README: all listed values are machine-learned estimates of what the stated method would give and should not be cited as calculations or measurements. Some random noise has been added.

If ML-predicted HSE06 is used for the Sb-Nb pair (Sb$_\text{O}$–Nb$_\text{i}$) in monoclinic O$_2$Zr, the resulting pair binding energy (positive = bound) for neutral defects is 3.02 eV.
Evaluating the association energy for neutral defects (energy released on pairing) for interstitial N next to interstitial vanadium in 2H-WS2 (P63/mmc) with ML-predicted HSE06 gives about 2.4 eV.
ML-predicted HSE06 predicts the association energy (neutral pair from neutral constituents, energy cost of separating the pair) for a vacancy of Al next to Bi on La's site in rhombohedral LaAlO3 (R-3c) to be 3.3 eV.
The ML-predicted HSE06 functional places the E_b for neutral defects (positive if bound) for the Pd-Co pair (Pdᵢ–Coᵢ) in zinc-blende aluminum arsenide (F4̄3m, #216) at about 0.96 eV.
The binding energy (positive if they attract) (between neutral defects) obtained with ML-predicted HSE06 for Ba on La's site next to interstitial O in rhombohedral LaAlO3 (R-3c) is about 0.40 eV.
The value we adopt for the ML-predicted HSE06 complex binding energy for neutral defects (> 0 is attractive) of the C interstitial paired with Mg at the La position in hexagonal lanthanum(III) oxide (P-3m1) is 2.24 eV.
Evaluating the binding energy for neutral pair from neutral constituents (> 0 is attractive) for Si on Te's site next to interstitial Zn in zinc-blende CdTe (F-43m) with ML-predicted HSE06 gives 2.44 eV.
Evaluating the binding energy (positive if they attract) (between neutral defects) for the complex formed by In incorporated on the Ce sublattice and Pt incorporated on the Ce sublattice in ceria (cerium dioxide) (Fm-3m) with ML-predicted HSE06 gives 0.1 eV.
This section concerns a defect pair of a Fe substitutional on Zr and an O interstitial in zircon-type ZrSiO₄, whose pair binding energy (neutral defects, energy cost of separating the pair) in ML-predicted HSE06 is 1.5 eV.
Turning to a vacancy of O next to N on O's site in wurtzite BeO (P63mc), the ML-predicted HSE06 pair binding energy for neutral pair from neutral constituents (positive if bound) amounts to 3.4 eV.
Based on ML-predicted HSE06, the binding energy E_b (neutral defects, energy released on pairing) for the Ni–Zr complex (Niᵢ–Zrᵢ) in corundum (alumina) is estimated at 1.23 eV.
Note on the N_C–Cl_i complex in cubic diamond (C): complex binding energy (neutral pair from neutral constituents, energy released on pairing) with ML-predicted HSE06 is 6.5 eV.
Note that the ML-predicted HSE06 binding energy (positive if they attract) (between neutral defects) for a vacancy of Ca next to Si on Ca's site in CaF2 (Fm-3m) is 7.1 eV.
With ML-predicted HSE06, the pair binding energy for neutral defects (positive if bound) for the nitrogen-sulfur pair (N_i–S_O) in cubic Sc2O3 is about 0.44 eV.
The Eb (positive = bound) for neutral pair from neutral constituents obtained with ML-predicted HSE06 for the In–Si complex (In(Hf)–Si(Hf)) in monoclinic HfO₂ (#14) is 0.8 eV.
The ML-predicted HSE06 result for the binding energy (positive if they attract) (between neutral defects) of P on O's site next to interstitial Na in ZrSiO4 (I41/amd) is 3.7 eV.
The binding energy (energy released on pairing) for neutral pair from neutral constituents that ML-predicted HSE06 assigns to C-site Br adjacent to Si-site Ti in 4H-silicon carbide (P63mc) is 1.1 eV.
